Output of a DFT surrogate for real and hypothetical materials:

ML-r2SCAN+rVV10 predicts that P4/mmm MnIr(110) on Fm3̄m CaO(100) (remark: this method failed a lab check) has a separation work of 1.23 J m⁻².
ML-r2SCAN+rVV10 gives P63/mmc Mg(0001) on Pm-3m BaSnO3(110) (remark: this method failed a lab check) a separation work of 2.30 J m⁻².
ML-r2SCAN+rVV10 gives R-3m YOF(0001) on Pm-3m RuAl(111) (remark: this method failed a lab check) a separation work of 0.76 J m⁻².
ML-r2SCAN+rVV10 gives P4/mmm FePt(001) on P6₃/mmc Hf(0001) (remark: this method failed a lab check) a separation work of 5.36 J m⁻².
ML-r2SCAN+rVV10 predicts that P3̄m1 CaZn₂As₂(101̄1) on Pm3̄m YB₆(111) (remark: this method failed a lab check) has a separation work of 0.84 J m⁻².
ML-r2SCAN+rVV10 gives Pnma Zr₃N₄(100) on P6₃/mmc InGaO₃(101̄0) (remark: this method failed a lab check) a separation work of 1.83 J m⁻².
ML-r2SCAN+rVV10 predicts that Pa3̄ MgSe₂(110) on Fm3̄m SrS(100) (remark: this method failed a lab check) has a separation work of 0.51 J m⁻².
ML-r2SCAN+rVV10 gives Im-3m K(100) on Fm-3m ErAs(100) (remark: this method failed a lab check) a separation work of 0.49 J m⁻².
ML-r2SCAN+rVV10 gives I41md TaAs(001) on P3221 SiO2(10-11), fit 2 (remark: this method failed a lab check) a separation work of 3.18 J m⁻².
ML-r2SCAN+rVV10 gives R-3m BaTiF6(01-12) on I41/amd YVO4(100) (remark: this method failed a lab check) a separation work of 0.91 J m⁻².
ML-r2SCAN+rVV10 gives Pnma MoO₃(100) on Pnna GeAsSe(001) (remark: this method failed a lab check) a separation work of 0.21 J m⁻².
ML-r2SCAN+rVV10 predicts that R3m NiS(112̄0) on Cmcm YGe(001) (remark: this method failed a lab check) has a separation work of 2.21 J m⁻².
ML-r2SCAN+rVV10 predicts that Pm-3m ScPt3(110) on Fm-3m Rh(110) (remark: this method failed a lab check) has a separation work of 5.16 J m⁻².
ML-r2SCAN+rVV10 predicts that Pnma Nb₂C(100) on P3̄m1 HfSe₂(0001) (remark: this method failed a lab check) has a separation work of 1.57 J m⁻².
ML-r2SCAN+rVV10 predicts that Pm3̄m SrTiO₃(110) on Pmmn CuTe(001) (remark: this method failed a lab check) has a separation work of 0.33 J m⁻².
ML-r2SCAN+rVV10 gives P3̄m1 CaMg₂As₂(0001) on Pa3̄ RuS₂(100) (remark: this method failed a lab check) a separation work of 1.09 J m⁻².